Learned estimates of DFT results for real and hypothetical materials (not simulated directly)

When amorphous ITZO (Sn:In:Zn = 44:32:24) is calculated with ML-r2SCAN (remark: a learned potential made the glass), the dielectric constant κ (static) is 15.3.

We ran ML-r2SCAN on C1 Fe2 Ge1 Ru3 Th1 Y2 (space group R3) and found that its predicted bandgap is 0.00 eV.

We ran ML-r2SCAN with HSE06's shift on amorphous Zr43Ta30Al21C6 oxide (remark: a learned potential made the glass; this method failed a lab check) and found that its predicted optical band gap (Tauc) is 4.90 eV.

We ran ML-r2SCAN on a TiNi<sub>2</sub>Ga/Cd<sub>2</sub>SeTe(001) stack and found that its interface energy is 0.53 J/m².

We ran ML-r2SCAN with HSE06 band edges on P on S's site in SrGaAlS4 (space group P4/nbm) (remark: further charges may be stable) and found that its acceptor level (0/−1) above E<sub>v</sub> is 1.77 eV.

We ran ML-r2SCAN on the (01-12) face of Al2 O6 Sn1 Sr1 (space group R-3) (from the bulk band edges) and found that its IP is 6.97 eV.

When V3 Zn1 (space group Pm-3n) is calculated with ML-r2SCAN, the G is 71 GPa.

When Ge vacancy in GeSeS (space group P21/c) (in the growth that favours it most) is calculated with ML-r2SCAN+rVV10 with HSE06 band edges (remark: further charges may be stable), the formation energy with the Fermi level at midgap is 1.93 eV.

When the (113) face of Ca1 Cd2 Hg1 Te4 (space group P-4m2) is calculated with an ML model of the study of adsorption in HSE06 (starting from r2SCAN+rVV10's structures), the ΔE_S* (HSE06) is 0.42 eV.

When a K self-interstitial (K<sub>i</sub>) in As10 K12 Mg1 Ti4 Zn2 (space group R-3m) (growth conditions giving the lowest defect formation energy) is calculated with ML-r2SCAN+rVV10 with HSE06 band edges (remark: further charges may be stable), the formation energy with the Fermi level at midgap is 0.69 eV.

When a missing S atom (v<sub>S</sub>) in Mg32 S22 Se11 Tl1 (space group P-1) is calculated with ML-HSE06 (remark: further charges may be stable), the acceptor level (0/−1) above E<sub>v</sub> is 1.49 eV.

We ran ML-r2SCAN with HSE06 band edges on a film of ErH2 on Si(001), with segregated B (remark: this method failed a lab check; 4f levels left out) and found that its electron Schottky barrier is 0.18 eV.

When the Co interstitial (Co<sub>i</sub>) in Au5 S4 Tl3 (space group R-3m) is calculated with an ML model of the study of a defect (r2SCAN+rVV10, against HSE06's band edges) (remark: further charges may be stable), the defect formation energy at mid-gap under the most favorable growth conditions is 1.94 eV.

When the (124) face of As1 Ni1 Zr2 (space group Amm2) is calculated with ML-r2SCAN, the work function φ is 3.76 eV.

We ran ML-r2SCAN+rVV10 on Ag1 K2 (space group P6<sub>3</sub>/mmc) and found that its B<sub>0</sub> is 8.2 GPa.

We ran ML-r2SCAN+rVV10 on AgI(H<sub>2</sub>S)<sub>2</sub> (2L) (remark: this method failed a lab check) and found that its interlayer separation energy is 0.268 J/m².